Estimates, from a fitted model

# ML-estimated polycrystalline shear modulus [gigapascals]; ML-estimated bulk modulus [GPa]; ML-estimated highest phonon frequency [meV]; ML-estimated θ_D [K]
Al0.86S3.14: 13, 19.2, 71.5, 273
Mo3.7Ge0.3: 120, 263, 36.0, 426
TiZnCo2As2: 64, 131, 40.2, 351
AgAlSi3O8: 37, 77, 150, 471
Fe10P4Br6O17: 26, 55, 134, 318
LuIr3B2: 130, 277, 78.6, 381
Ru2S7Zr2: 39, 75, 48.8, 320
MnPd0.02Au3.98: 35, 137, 20.6, 180